A machine-learned model estimated all of the following values to approximate the stated functional; they are not calculations or measurements. Some random noise has been added.

For the O_i defect at the interface that Si(001) forms with RhBi (remark: an idealized interface), the ML-estimated r2SCAN dopant segregation energy (best interface site relative to the semiconductor interior, negative if the interface is preferred) is -0.8 eV.
The interface segregation energy that ML-estimated r2SCAN assigns to the H_i defect at the plane of contact between Bi and Si(111) (remark: an idealized interface) is -1.09 eV.
Question: For a single Ga atom replacing Si at the Si(111) face beneath a layer of TaNi2 (remark: an idealized interface), what is the interface segregation energy (referenced to the dopant inside the semiconductor, negative if the best interface site attracts it) in ML-estimated r2SCAN? Answer: -1.05 eV.
The ML-estimated r2SCAN prediction for the interface segregation energy (lowest-energy interface site minus semiconductor bulk site) of the Au_i defect placed at the Ba-on-SiGe(110) interface (remark: an idealized interface) is -3.9 eV.
In ML-estimated r2SCAN, the interfacial dopant segregation energy associated with Zn at a site normally held by Ge at the boundary between Ge(001) and a film of Hf5Si3 (remark: an idealized interface) is about -1.3 eV.
The segregation energy per atom (most stable interface position minus a position inside the semiconductor) that ML-estimated r2SCAN assigns to an extra Ti atom between lattice sites at the interface between Y5Si3 (Mn5Si3 type) and Ge(001) (remark: an idealized interface) is about -2.6 eV.
